Estimated by a model fitted to DFT

When the F–vacancy pair moving on the Ag sublattice in fcc Ag is calculated with estimated DFT-r2SCAN, the migration barrier is 0.45 eV.
We ran surrogate DFT-r2SCAN on S hopping between interstitial positions in tetragonal SnO (-2 charge state) and found that its migration barrier is 0.57 eV.
When the Be–vacancy pair moving on the B sublattice in zinc-blende BAs (+2 charge state) is calculated with ML-estimated DFT-r2SCAN, the migration barrier is 3.1 eV.
We ran ML-predicted DFT-r2SCAN on Co hopping between interstitial positions in zinc-blende GaP (+2 charge state) and found that its migration barrier is 0.65 eV.
When Mg hopping between interstitial positions in orthorhombic Si₂N₂O (neutral) is calculated with estimated DFT-r2SCAN, the migration barrier is 0.85 eV.
When Be migration by the vacancy mechanism in TiO2 (P42/mnm) (rutile, on Ti's site, paired with a vacancy of Ti, charge -6) is calculated with surrogate DFT-HSE06, the migration barrier is 1.45 eV.
When the Cl–vacancy pair moving on the P sublattice in zinc-blende InP (-1 charge state) is calculated with surrogate DFT-r2SCAN, the migration barrier is 2.3 eV.
We ran ML-predicted DFT-r2SCAN on the P–vacancy pair moving on the Ge sublattice in diamond-cubic Ge (-1 charge state) and found that its migration barrier is 1.62 eV.
We ran ML-predicted DFT-r2SCAN on Si hopping between interstitial positions in bulk 2H-WSe₂ (+2 charge state) and found that its migration barrier is 1.33 eV.
When Fe hopping between interstitial positions in monoclinic ZrO₂ (+1 charge state) is calculated with ML-DFT-r2SCAN, the migration barrier is 2.72 eV.
We ran ML-predicted DFT-r2SCAN on Ga migration by the interstitial mechanism in YF3 (Pnma) (orthorhombic, charge +3) and found that its migration barrier is 1.56 eV.
When the F–vacancy pair moving on the Se sublattice in zinc-blende ZnSe (+3 charge state) is calculated with estimated DFT-r2SCAN, the migration barrier is 1.52 eV.
We ran ML-predicted DFT-r2SCAN on Ni hopping between interstitial positions in 4H-SiC (+2 charge state) and found that its migration barrier is 2.38 eV.
We ran ML-predicted DFT-HSE06 on Br hopping between interstitial positions in wurtzite BeO (-1 charge state) and found that its migration barrier is 1.96 eV.
We ran surrogate DFT-r2SCAN on Cr hopping between interstitial positions in diamond-cubic C (+2 charge state) and found that its migration barrier is 2.33 eV.
We ran ML-predicted DFT-r2SCAN on Mo hopping between interstitial positions in zircon-type HfSiO₄ (+3 charge state) and found that its migration barrier is 0.99 eV.
When N migration by the interstitial mechanism in Ga2O3 (C2/m) (β-phase, charge -3) is calculated with surrogate DFT-r2SCAN, the migration barrier is 1.45 eV.
We ran surrogate DFT-r2SCAN on the C–vacancy pair moving on the Sc sublattice in bixbyite Sc₂O₃ (-2 charge state) and found that its migration barrier is 2.48 eV.
When Mo hopping between interstitial positions in θ-Al₂O₃ (+3 charge state) is calculated with ML-predicted DFT-HSE06, the migration barrier is 1.65 eV.
We ran surrogate DFT-r2SCAN on Zr migration by the interstitial mechanism in SiO2 (P3221) (α-quartz, charge 0) and found that its migration barrier is 0.88 eV.
We ran ML-estimated DFT-HSE06 on Ag hopping between interstitial positions in rhombohedral LiTaO₃ (neutral) and found that its migration barrier is 1.32 eV.
When Au hopping between interstitial positions in β-Si₃N₄ (neutral) is calculated with ML-DFT-HSE06, the migration barrier is 0.25 eV.
We ran ML-estimated DFT-r2SCAN on Si migration by the interstitial mechanism in ZnO (P63mc) (wurtzite, charge +2) and found that its migration barrier is 0.99 eV.
We ran ML-predicted DFT-r2SCAN on Mo hopping between interstitial positions in bixbyite In₂O₃ (+2 charge state) and found that its migration barrier is 1.66 eV.
When the S–vacancy pair moving on the Te sublattice in zinc-blende CdTe (+2 charge state) is calculated with ML-DFT-r2SCAN, the migration barrier is 1.13 eV.
When the I–vacancy pair moving on the S sublattice in zinc-blende ZnS (+1 charge state) is calculated with ML-estimated DFT-r2SCAN, the migration barrier is 2.74 eV.
When Ga hopping between interstitial positions in α-quartz GeO₂ (-1 charge state) is calculated with ML-estimated DFT-r2SCAN, the migration barrier is 1.22 eV.
We ran surrogate DFT-r2SCAN on S migration by the vacancy mechanism in CoSi2 (Fm-3m) (fluorite-type, on Co's site, paired with a vacancy of Co) and found that its migration barrier is 3.04 eV.
When W hopping between interstitial positions in zinc-blende GaSb (neutral) is calculated with ML-predicted DFT-HSE06, the migration barrier is 1.15 eV.
When Ti hopping between interstitial positions in cuprite Cu₂O (+4 charge state) is calculated with ML-estimated DFT-r2SCAN, the migration barrier is 0.72 eV.
When the Cl–vacancy pair moving on the O sublattice in garnet Y₃Al₅O₁₂ (+1 charge state) is calculated with surrogate DFT-HSE06, the migration barrier is 3.65 eV.
We ran estimated DFT-r2SCAN on Mn hopping between interstitial positions in rhombohedral YOF (+3 charge state) and found that its migration barrier is 2 eV.